# Surrogate-model predictions (not calculations)

compound  symmetry  method  result
Ga3InP4  P-43m  ML-r2SCAN  mean linear thermal expansion at 300 K 5 ppm/K
Ba4Rh2AgZn  P-6m2  ML-r2SCAN  mean linear thermal expansion at 300 K 17 ppm/K
C9H10N2OS  P2_1, no. 4  ML-r2SCAN  mean linear thermal expansion at 300 K 23 ppm/K
B2RhAu  C2/m, no. 12  ML-r2SCAN, quasi-harmonic to first order  mean linear thermal expansion at 300 K by r2SCAN 7 10⁻⁶/K
CaBa15O16  Cmmm  ML-r2SCAN, quasi-harmonic to first order  mean linear thermal expansion at 300 K by r2SCAN 16 10⁻⁶/K
Ba2SnO4  P4322  ML-r2SCAN  mean linear thermal expansion at 300 K 10 ppm/K
Mo2Ga  P-3m1, no. 164  ML-r2SCAN, quasi-harmonic to first order  mean linear thermal expansion at 300 K by r2SCAN 8 10⁻⁶/K
Sc6Ir5Pt  C2/m, no. 12  ML-r2SCAN, quasi-harmonic to first order  mean linear thermal expansion at 300 K by r2SCAN 8 10⁻⁶/K
AgLaTe2  P-3m1, no. 164  ML-r2SCAN+rVV10, quasi-harmonic to first order  mean linear thermal expansion at 300 K by r2SCAN 17 10⁻⁶/K
Gd2Zr3In4CuIr2  Imm2, no. 44  ML-r2SCAN, quasi-harmonic to first order  mean linear thermal expansion at 300 K by r2SCAN 9 10⁻⁶/K
GdCr4Bi3O12  Pm  ML-r2SCAN+U  mean linear thermal expansion at 300 K 8 ppm/K
In12SbAs3P8  P1, no. 1  ML-r2SCAN, quasi-harmonic to first order  mean linear thermal expansion at 300 K by r2SCAN 5 10⁻⁶/K
TcC  P-6m2  ML-r2SCAN  mean linear thermal expansion at 300 K 5 ppm/K
Sc2Co2Ge  C2/c, no. 15  ML-r2SCAN, quasi-harmonic to first order  mean linear thermal expansion at 300 K by r2SCAN 11 10⁻⁶/K
CaHf(YO3)2  R-3, no. 148  ML-r2SCAN, quasi-harmonic to first order  mean linear thermal expansion at 300 K by r2SCAN 7 10⁻⁶/K
Ni4PPt2Rh  P4/m, no. 83  ML-r2SCAN, quasi-harmonic to first order  mean linear thermal expansion at 300 K by r2SCAN 11 10⁻⁶/K